KCuSnTe2 (Pnma), (001) surface by ML-DFT-r2SCAN => surface energy 0.2 J/m²
Be$_5$Te$_4$Se (I-4m2) by ML-r²SCAN+rVV10 => energy of formation -0.5 eV per atom